crystal	space group	functional	result
ZnSeTiAl$_3$(20$\bar{2}$1) slab	P$\bar{3}$m1, no. 164	ML-DFT-r2SCAN	surface energy σ 0.71 J/m2
C$_8$H$_8$OS$_2$	P2$_1$, no. 4	ML-DFT-r2SCAN	electronic contribution to the dielectric constant from r2SCAN 3.18
Hf$_2$Au$_3$LiO$_6$(001) slab	C2/m, no. 12	ML-DFT-r2SCAN	ionization potential 4.93 eV
Ni$_2$O$_5$Te	P2$_1$/c, no. 14	ML-r2SCAN+U and HSE06	static dielectric constant ε$_0$ 10.0